Estimates, from a fitted model

# ML-estimated band gap [electronvolts]; ML-estimated formation enthalpy [eV/atom]; ML-estimated volume per atom [Å³/atom]; ML-estimated bulk modulus K [GPa]
CsSn1.05W0.95O6 3.4 -2.14 15.88 96
Ni2TiLi4B4O12 3.1 -2.45 9.18 107
Ca2Si3SnO9 4.8 -3.02 12.83 92
Al4As3P 2.1 -0.65 22.1 78
P-31c ScCuP2Se6 1.5 -0.64 23.5 33.5
SnMnRb3Br3Cl6 3.1 -1.69 29.7 17.1
GaY4SbTe9 0.54 -1.16 30.4 44.6
ClBr3O9 3.5 -0.04 16.43 15.9
CdBaSe2 2.3 -1.51 29.9 40.5
BaZrS0.17Se2.83 1.2 -1.90 27.5 61
Sr1.95Ba0.05Fe2O5 2.0 -2.43 13.49 126
GdGa3S6 2.8 -1.29 21.5 56
P6_3mc Re3Fe2O8 1.1 -1.57 11.18 162
CsBaBiF 0.55 -2.04 35.1 25.1
Al0.8Ga0.2Sb 1.4 -0.26 28.9 57
Cu3Sb6Se10I 1.0 -0.26 26.2 31.9
As4Li2O11 4.7 -1.65 10.67 89
BaZn2N2 1.4 -0.46 15.41 90
Sc0.9In0.1F3 8.8 -4.11 16.05 64
Ag2GeTeSe2 0.80 -0.20 26.6 42.5
KAs4Br0.4Cl0.6O6 3.8 -1.48 17.79 24.6
In2Sb3Se7I 1.4 -0.38 28.1 28.9
AgSb2Se3Cl0.8Br0.2 1.5 -0.36 26.4 27.4
Co2MnTe2S6O 1.3 -0.46 20.8 40.6